monoclinic Ca₄GeSe₅ (C2/m, no. 12) was studied in ML-r²SCAN+rVV10, where its minimum lattice thermal conductivity κ_min equals 0.693 W/(m K).
tetragonal Hf₂OsBi (P4/mmm, no. 123) was studied in ML-r²SCAN (remark: probably metallic, and in good metals electrons carry most of the heat), where its minimum lattice thermal conductivity κ_min equals 0.472 W/(m K).